## Li2RaHfCl8 in P-1
ML-DFT-HSE06 results
predicted band gap: 5.05 eV

## P3STe4Y8 in R-3m, No. 166
ML-DFT-HSE06 results
predicted band gap: 0.00 eV

## GaGeIrLi2RhTiY in R3m, No. 160
ML-DFT-HSE06 results
predicted band gap: 1.41 eV

## AlF6NaNi in P42nm, No. 102
ML-DFT-HSE06 results
predicted band gap: 6.66 eV

## C14H18Cl2N2S2 in P21/c
ML-DFT-HSE06 results
predicted band gap: 3.85 eV

## bismuth sulfoiodide in P3m1, No. 156
ML-DFT-HSE06 results
predicted band gap: 2.00 eV

## AsInSe2Y4 in P2/m, No. 10
ML-DFT-HSE06 results
predicted band gap: 0.00 eV

## (NbO2)2(C2O4)(OH)2·2H2O in P-1, No. 2
ML-DFT-HSE06 results
predicted band gap: 4.58 eV